Machine-learning estimates, not calculations

Ccce AuSn4(010) on Cmcm Nb2B3(010) was studied in estimated r²SCAN+rVV10, where its work per unit area to separate the interface into two free surfaces equals 2.6 J/m².
Within estimated r²SCAN+rVV10, P21/m TaSe3(001) on P63/mmc Mg(0001) is found to have a work per unit area to separate the interface into two free surfaces of 1 J/m².
P6/mmm YSi2 (11-20) deposited on C2/m Ni3Sn4 (100) was studied in estimated r²SCAN+rVV10, where its work per unit area to separate the interface into two free surfaces equals 2.6 J/m².
Within estimated r²SCAN+rVV10, Fm-3m MgO (100) deposited on R-3m Sb2Te2Se (0001) is found to have a work per unit area to separate the interface into two free surfaces of 0.3 J/m².
the Ir (111)/Sr-terminated SrZrO3 (010) (orthorhombic perovskite structure) interface was studied in estimated r²SCAN+rVV10 (remark: this method failed a lab check: a work of adhesion's change between two substrates), where its reversible work per unit area to separate the interface into two free surfaces equals 1.1 J/m².
Pm-3m Fe4N (100) deposited on I4/mmm HfH2 (112) was studied in estimated r²SCAN+rVV10, where its work per unit area to separate the interface into two free surfaces equals 3.3 J/m².
Within estimated r²SCAN+rVV10, Pm-3m NbIr3(110) on C2/c BiO2(100) (remark: this method failed a lab check: work of separation) is found to have a work per unit area to separate the interface into two free surfaces of 3.3 J/m².
Pm-3m PdCu3 (110) deposited on Fd-3m Gd2Ti2O7 (110) was studied in estimated r²SCAN+rVV10 (remark: this method failed a lab check: work of separation), where its work per unit area to separate the interface into two free surfaces equals 1.1 J/m².
Rh(001) on Al-ended Ti2AlN(0001) (211 MAX structure) was studied in estimated r²SCAN+rVV10 (remark: this method has passed no lab check, and failed one on pairs that react), where its reversible work per unit area to separate the interface into two free surfaces equals 5.6 J/m².
Fd-3m LaRu2(111) on Fm-3m PrH2(111) was studied in estimated r²SCAN+rVV10, where its work per unit area to separate the interface into two free surfaces equals 1.9 J/m².
P-31m Ta2N (11-2-1) deposited on Imm2 Cu2GeTe3 (010) was studied in estimated r²SCAN+rVV10, where its work per unit area to separate the interface into two free surfaces equals 2.1 J/m².
P63/mmc Ti2AlC (0001) deposited on P63mc PbI2 (0001) [4H polytype] was studied in estimated r²SCAN+rVV10 (remark: this method failed a lab check: work of separation), where its work per unit area to separate the interface into two free surfaces equals 1.4 J/m².
Within estimated r²SCAN+rVV10, F-43m InP(110) on R-3m KErS2(10-14) is found to have a work per unit area to separate the interface into two free surfaces of 0.6 J/m².
Within estimated r²SCAN+rVV10, Pbam Y4C5 (110) deposited on Fm-3m ScSe (100) is found to have a work per unit area to separate the interface into two free surfaces of 1.2 J/m².
Within estimated r²SCAN+rVV10, Pmn21 WTe2(001) on Im-3m V(111) is found to have a work per unit area to separate the interface into two free surfaces of 2.1 J/m².
Within estimated r²SCAN+rVV10, C2/m Nb2Se (100) deposited on P63/mcm Hf5Ge3 (10-10) is found to have a work per unit area to separate the interface into two free surfaces of 2.9 J/m².
Within estimated r²SCAN+rVV10, Ccce AuSn4(010) on Pm-3m VRh3(111) is found to have a work per unit area to separate the interface into two free surfaces of 2.8 J/m².
I-4 Cu2ZnGeTe4(001) on P4/nmm PbClF(001) was studied in estimated r²SCAN+rVV10, where its work per unit area to separate the interface into two free surfaces equals 0.4 J/m².
Cmcm ZrGe2(001) on Fm-3m KCl(100) was studied in estimated r²SCAN+rVV10 (remark: this method failed a lab check: work of separation), where its work per unit area to separate the interface into two free surfaces equals 0.4 J/m².
Im-3m Nb(111) on Fm-3m ThO2(110) was studied in estimated r²SCAN+rVV10 (remark: this method failed a lab check: work of separation), where its work per unit area to separate the interface into two free surfaces equals 1.9 J/m².
Fm-3m Rh (100) deposited on Pnma BaI2 (101) was studied in estimated r²SCAN+rVV10 (remark: this method failed a lab check: work of separation), where its work per unit area to separate the interface into two free surfaces equals 1.1 J/m².
the Ta (110)/ZnO (10−10) (wurtzite structure) interface was studied in estimated r²SCAN+rVV10 (remark: this method failed a lab check: a work of adhesion's change between two substrates), where its reversible work per unit area to separate the interface into two free surfaces equals 2.8 J/m².
Within estimated r²SCAN+rVV10, Cmcm Pd3Te2 (110) deposited on P-1 Bi4O7 (010) (remark: this method failed a lab check: work of separation) is found to have a work per unit area to separate the interface into two free surfaces of 1 J/m².
Pm-3m LaPd3 (111) deposited on 6H SiC (0001)B was studied in estimated r²SCAN+rVV10 (remark: this method failed a lab check: work of separation), where its work per unit area to separate the interface into two free surfaces equals 4 J/m².